# Estimates from a network trained on simulations for materials that may not exist (not calculations)

We ran ML-r2SCAN+rVV10 shifted to the HSE06 gap on YGa3O6 (space group P63/mmc) and found that its photon energy at which the direct absorption coefficient reaches 10 μm⁻¹ is 5.6 eV.